Within ML-r2SCAN meta-GGA, Sc$_{4}$Pt$_{2}$SnGa [#166] is found to have a Drude plasma energy ħΩ_p of 3.74 eV.
SrSc$_{2}$TiO$_{6}$ [#146] was studied in ML-HSE06 hybrid DFT, where its high-frequency dielectric constant equals 4.15.
a KSmS$_{2}$(10-14) [R-3m]/InAs(100) [F-43m] stack was studied in ML-r2SCAN+rVV10 (remark: this method failed a lab check), where its work of separation W$_{sep}$ equals 0.73 J/m².
TiOs4Zn [P-3m1] was studied in ML-r2SCAN meta-GGA, where its estimated band-gap energy equals 0.00 eV.
amorphous Ge39Si34Ti27 oxide was studied in ML-r2SCAN with HSE06's shift (remark: a learned potential made the glass; this method failed a lab check), where its estimated E$_{Tauc}$ equals 4.86 eV.
Sc$_{3}$Nb$_{2}$S$_{3}$ [#71] was studied in ML-r2SCAN meta-GGA, where its electrical resistivity at 300 K equals 49 μΩ-cm.
N on S's site in Hf2TeS6 [C2/m] (in the growth that favours it most) was studied in ML-r2SCAN+rVV10 with HSE06 band edges (remark: further charges may be stable), where its defect formation enthalpy with the Fermi energy at midgap equals 1.71 eV.
Sr$_{4}$SBr$_{6}$ [#137] was studied in ML-r2SCAN+rVV10, where its electron band mass equals 0.49 m_0.